Pm-3m FeCo(110) on I41/amd TbPO4(110)
functional: ML-r2SCAN+rVV10 with HSE06 band edges
remark: this method failed a lab check; 4f levels left out
φ_Bp: 4.7 eV

rock-salt GdSb(100) contact on cubic AlP(110)
functional: ML-r2SCAN+rVV10 with HSE06 band edges
remark: this method failed a lab check; 4f levels left out
φ_Bp: 1.6 eV

body-centered tetragonal In(101) contact on trigonal Nd2O2S(0001)
functional: ML-r2SCAN+rVV10 with HSE06 band edges
remark: this method failed a lab check; 4f levels left out
φ_Bp: 2.6 eV

α-W(100) contact on tetragonal Si3Ge(112) [diamond structure (110)]
functional: ML-r2SCAN+rVV10 with HSE06 band edges
remark: this method failed a lab check
φ_Bp: 0.4 eV

orthorhombic ScGe2(010) contact on tetragonal Sr2TiO4(001)
functional: ML-r2SCAN+rVV10 with HSE06 band edges
remark: this method failed a lab check
φ_Bp: 3.5 eV

Fd-3m LiGa(110) on I4/mmm Sr2ZnN2(110)
functional: ML-r2SCAN+rVV10 with HSE06 band edges
remark: this method failed a lab check
φ_Bp: 1.5 eV

fcc Cu(100) contact on tetragonal PbClF(001)
functional: ML-r2SCAN+rVV10 with HSE06 band edges
remark: this method failed a lab check
φ_Bp: 3.5 eV

α-Al(110) contact on cubic ZnGa2O4(100)
functional: ML-r2SCAN+rVV10 with HSE06 band edges
remark: this method failed a lab check
φ_Bp: 4.1 eV